Estimated by a model fitted to DFT

wurtzite ZnO (space group P63mc), single F atom replacing O and Nb substituting for Zn on neighbouring sites by ML-HSE06 (remark: shallow levels aren't counted) -> ε(+3/+2) above the valence band maximum 1.51 eV